Estimated by a model fitted to DFT

surrogate r2SCAN+rVV10 run on P6_3mc CdS (10-10) on a P4_2/mnm ZnF2 (110) substrate finished: work of separation = 0.87 J/m²